# Learned estimates of DFT results for possibly hypothetical materials (not first-principles results)

- amorphous Co59B20Fe11C10: ML-r2SCAN (remark: a learned potential made the glass; the modulus is about 15% above a fully relaxed glass's) Young's modulus (Y) 192 GPa
- amorphous Co oxide: ML-r2SCAN+rVV10 (remark: a learned potential made the glass) Young's modulus (Y) 110 GPa
- Zr0.49Si0.45Bi0.06O1.66N0.21 glass: ML-r2SCAN+rVV10 (remark: a learned potential made the glass) Young's modulus (Y) 104 GPa
- amorphous Nb74C26 at 2.342 g/cm³: ML-r2SCAN+rVV10 (remark: a learned potential made the glass) Young's modulus (Y) 185 GPa
- Al2O3-Y2O3-P2O5-SiO2 glass (molar ratio 76.9:8.7:6.7:7.7): ML-r2SCAN+rVV10 (remark: a learned potential made the glass) Young's modulus (Y) 135 GPa
- In2O3-Y2O3 glass (molar ratio 67:33): ML-r2SCAN+rVV10 (remark: a learned potential made the glass) Young's modulus (Y) 108 GPa
- ZnO-SnO2-SiO2 glass (molar ratio 43:34:23): ML-r2SCAN+rVV10 (remark: a learned potential made the glass) Young's modulus (Y) 99 GPa
- Ta2O5-Al2O3 glass (molar ratio 93:7): ML-r2SCAN+rVV10 (remark: a learned potential made the glass) Young's modulus (Y) 91 GPa
- amorphous Ni89Y11 oxide: ML-r2SCAN+rVV10 (remark: a learned potential made the glass) Young's modulus (Y) 104 GPa
- amorphous Cu43Bi27Ca16B14 oxide: ML-r2SCAN+rVV10 (remark: a learned potential made the glass) Young's modulus (Y) 54 GPa
- amorphous In73Na18Ga9 oxide: ML-r2SCAN+rVV10 (remark: a learned potential made the glass) Young's modulus (Y) 94 GPa
- amorphous Al50Ni37Si13 oxide: ML-r2SCAN+rVV10 (remark: a learned potential made the glass) Young's modulus (Y) 124 GPa
- amorphous Sb25Ge19Se37S19: ML-r2SCAN+rVV10 (remark: a learned potential made the glass) Young's modulus (Y) 21 GPa
- Al2O3-SnO2-In2O3 glass (molar ratio 35.2:59.2:5.6): ML-r2SCAN+rVV10 (remark: a learned potential made the glass) Young's modulus (Y) 146 GPa
- amorphous Ta55Si29H16 at 2.647 g/cm³: ML-r2SCAN+rVV10 (remark: a learned potential made the glass) Young's modulus (Y) 232 GPa
- Al2O3-MgO-SiO2 glass (molar ratio 32.5:47.7:19.9): ML-r2SCAN+rVV10 (remark: a learned potential made the glass) Young's modulus (Y) 124 GPa